Surrogate-model predictions

[ML-r²SCAN+rVV10] Pm-3m ZrRh3(100) on Fd-3m Si(100) (remark: this method failed a lab check: work of separation): work of separation = 5.63 J/m²
[ML-r²SCAN+rVV10] P63/mcm Ta5N6(10-10) on Fm-3m SrO(100) (remark: this method failed a lab check: work of separation): work of separation = 2.91 J/m²
[ML-r²SCAN+rVV10] CsCl (100) on Li₂Se (110): work of separation = 0.6 J/m²
[ML-r²SCAN+rVV10] Ru (10-10) on TiO (201): work of separation = 4.13 J/m²
[ML-r²SCAN+rVV10] VNi₃ (101) on KBr (110) (remark: this method failed a lab check: work of separation): work of separation = 0.64 J/m²
[ML-r²SCAN+rVV10] BaSnF₆ (10-10) on Rh₂O₃ (100): work of separation = 1.09 J/m²
[ML-r²SCAN+rVV10] WTe₂ (001) on Au (110): work of separation = 0.93 J/m²
[ML-r²SCAN+rVV10] Ta₃AlC₂ (0001) on LaGa₂ (0001): work of separation = 3.67 J/m²
[ML-r²SCAN+rVV10] Pm-3m TmMg(100) on P6/mmm Li3N(10-10) (remark: this method failed a lab check: work of separation): work of separation = 1.76 J/m²
[ML-r²SCAN+rVV10] Ag₂SiS₃ (10-1) on trigonal La₂O₃ (0001): work of separation = 0.49 J/m²
[ML-r²SCAN+rVV10] ThN (100) on KHgF₃ (100) (remark: this method failed a lab check: work of separation): work of separation = 5.57 J/m²
[ML-r²SCAN+rVV10] PdSi (011) on rhombohedral GeTe (11-20) (remark: this method failed a lab check: work of separation): work of separation = 1.15 J/m²
[ML-r²SCAN+rVV10] P63/mmc Nb4AlC3(0001) on P-3m1 CaMg2Sb2(10-11) (remark: this method failed a lab check: work of separation): work of separation = 1.82 J/m²
[ML-r²SCAN+rVV10] Cu₆Sn₅ (100) on RbTmO₂ (10-14) (remark: this method failed a lab check: work of separation): work of separation = 0.92 J/m²
[ML-r²SCAN+rVV10] VIr₃ (110) on TiO₂ (110) (P4₂/mnm) (remark: this method failed a lab check: work of separation): work of separation = 1.66 J/m²
[ML-r²SCAN+rVV10] ScNi₂ (100) on P₂O₅ (100) (remark: this method failed a lab check: work of separation): work of separation = 0.93 J/m²
[ML-r²SCAN+rVV10] Ir₃Ge₇ (110) on LaCuOSe (100) (remark: this method failed a lab check: work of separation): work of separation = 1.26 J/m²
[ML-r²SCAN+rVV10] SnO₂ (110) on AgInTe₂ (001): work of separation = 1.14 J/m²
[ML-r²SCAN+rVV10] RbHoO₂ (0001) on cubic PbTiO₃ (100): work of separation = 0.42 J/m²
[ML-r²SCAN+rVV10] TmAu (100) on Ca₂Si (011) (remark: this method failed a lab check: work of separation): work of separation = 1.81 J/m²
[ML-r²SCAN+rVV10] Nb₃Pt (100) on Pd₇Se₄ (010): work of separation = 4.09 J/m²
[ML-r²SCAN+rVV10] interface between Cd (0001) and FeB-type TiB (210) (remark: this method has passed no lab check, and failed one on pairs that react): work of separation = 2 J/m²
[ML-r²SCAN+rVV10] Fd-3m Ca2Ta2O7(110) on Pm-3m BaSnO3(110): work of separation = 1.2 J/m²
[ML-r²SCAN+rVV10] A15 W (111) on Bi₂Ir₂O₇ (111): work of separation = 4.63 J/m²